Machine-learning estimates, not calculations

Q: What does ML-r2SCAN+rVV10 give for Mg(0001) on WO3(−101) (monoclinic tungsten trioxide type) (remark: this method failed a lab check: a work of adhesion's change between two substrates)?
A: The work of separation is 1.66 J/m².

Q: What does ML-r2SCAN+rVV10 give for CrB-type NiB(010)/orthorhombic Sr3P4(010) (remark: this method failed a lab check: work of separation)?
A: The work of separation is 1.25 J/m².

Task: estimate the ML-r2SCAN+rVV10 result for Tl(0001) on GaN(11−20) (wurtzite type) (remark: this method failed its lab check).
Answer: work of separation 0.81 J/m²

Task: estimate the ML-r2SCAN+rVV10 result for P-43m Cu3TaSe4(100) on Cmc21 SrBi2Ta2O9(100).
Answer: work of separation 0.63 J/m²